Estimates, from a fitted model

Columns: ML-estimated heat of formation [eV/atom]; ML-estimated atomic volume [Å³ per atom]; ML-estimated total thermal conductivity [W/(m K)]
Na2O7 | -0.58, 13.50, 2.0
CeNb$_{2}$Ga$_{4}$ | -0.51, 18.46, 12
Ba3Sb2 | -1.2, 42.0, 0.9
Sr$_{2}$YbCl$_{7}$ | -2.7, 27.4, 1.0
In$_{5}$Pt$_{8}$ | -0.51, 18.10, 17
ZrAs$_{2}$H$_{2}$O$_{6}$ | -1.9, 13.29, 2.7
Co$_{2}$GaH$_{7}$ | 0.02, 7.01, 15
As$_{1.6}$Sb$_{0.4}$O$_{3}$ | -1.4, 15.86, 1.7
CoRe3 (Pmmn) | -0.06, 13.71, 30
Ti$_{2}$S$_{9}$ (P$\bar{1}$) | -0.8, 21.9, 2.6
Hf$_{2}$S$_{7}$ | -1.4, 20.6, 5.2
SrTl3 | -0.33, 29.2, 27
Nb$_{0.08}$Ta$_{0.92}$C$_{0.996}$ | -0.74, 10.98, 48
Ga$_{6}$Fe$_{6}$Co (Immm) | -0.22, 13.07, 10
LaTi$_{2}$O$_{6}$ | -3.5, 12.36, 2.5
Ag5Pb3 | 0.04, 21.3, 27
Zn$_{3}$Sn$_{3}$CBrN$_{7}$ | -0.19, 15.28, 3.8
CeIn$_{5}$Pt | -0.56, 23.8, 32
Si$_{3}$Se$_{4}$ | -0.44, 25.9, 2.3
Ca$_{2}$Sn$_{3}$Se$_{2}$O$_{12}$ | -2.0, 14.47, 2.5
SeBr$_{3}$ | -0.26, 32.3, 0.8
GdSi$_{2}$ (gadolinium disilicide) | -0.61, 18.61, 24
La$_{3}$Cu$_{4}$ | -0.19, 23.1, 9
BeFe2O4 | -2.1, 9.59, 10